# Properties predicted by machine learning (not calculations)

ML-HSE run on orthorhombic HfO₄P in No. 40 finished: ε∞ = 3.15